{"formula": "Y10PdCd3", "sg": "P63/mmc", "xc": "ML-r2SCAN", "formation enthalpy [eV atom⁻¹]": -0.30}
{"formula": "Ag₃Zn₆Ga₂", "sg": "C2/m, No. 12", "xc": "ML-r2SCAN", "formation enthalpy [eV atom⁻¹]": 0.05}